Formula	Method	Interface energy [J/m2]
IrSn$_2$ on an indium phosphide (110) substrate	ML-r2SCAN	0.86
Y$_3$Au$_2$ on a Ga$_2$AsSb (001) substrate	ML-r2SCAN	-1.30
MgAg on a gallium antimonide (001) substrate	ML-r2SCAN	0.42
copper diselenide on a 4H-SiC (000$\bar{1}$) substrate	ML-r2SCAN	1.13
HfSn on GaN(10-10)	ML-r2SCAN	-0.18
zirconium diboride on a c-BN (001) substrate	ML-r2SCAN	4.08
Pt3Ga on GaN(000-1)	ML-r2SCAN	0.84
Hf$_3$Si$_2$ on a beryllium telluride (110) substrate	ML-r2SCAN	1.01
Zr$_3$Cu$_4$Si$_2$ on a silicon (111) substrate, with interfacial Ba	ML-r2SCAN	0.55
ScB2 on AlGaAs2(001)	ML-r2SCAN	0.87
AuCu$_3$ on an O-terminated diamond (111) substrate	ML-r2SCAN	-1.43
VRh on an indium arsenide (001) substrate	ML-r2SCAN	0.52
Cr3Ga on CdSe(0001)	ML-r2SCAN	1.29
scandium monogermanide on a 4H-SiC (000$\bar{1}$) substrate	ML-r2SCAN	1.72
TiNi2Ga on ZnTe(110)	ML-r2SCAN	0.82
IrGa on a cadmium selenide (000$\bar{1}$) substrate	ML-r2SCAN	0.73
Y2In on GaN(000-1)	ML-r2SCAN	-0.28
AuCu$_3$ on a silicon (111) substrate, with interfacial Y	ML-r2SCAN	0.20
tin on a diamond (111) substrate	ML-r2SCAN	3.46
dizirconium silicide on an In$_2$AsP (001) substrate	ML-r2SCAN	-0.17
VNi$_2$ on a beryllium telluride (110) substrate	ML-r2SCAN	1.29
Ti2AlC on AlAs(110)	ML-r2SCAN	0.46
LaIr$_5$ on an aluminum antimonide (001) substrate	ML-r2SCAN	-0.70
YAg on CdTe(110)	ML-r2SCAN	-1.01